Estimated by a model fitted to DFT

## zinc-blende SiGe, Lu on the Si sublattice with the N_i defect as its nearest neighbour, an ordered alloy
estimated HSE06 results
binding energy when E_F lies at the conduction band's bottom: 0.04 eV

## baddeleyite (ZrO2), Mg on the Zr sublattice and substitutional Mn on the Zr site on neighbouring sites
ML-estimated HSE06 results
binding energy with pair and constituents neutral: 0.61 eV

## Si3N4, C on interstitial sites in the 0 charge state, β-phase
ML-predicted r2SCAN results
diffusion barrier: 1.1 eV

## wurtzite GaN, substitutional La on the Ga site adjacent to Y at a site normally held by Ga
ML-estimated HSE06 results
binding energy (attraction positive) for La_Ga(0) + Y_Ga(0) → La_Ga–Y_Ga(0): -0.05 eV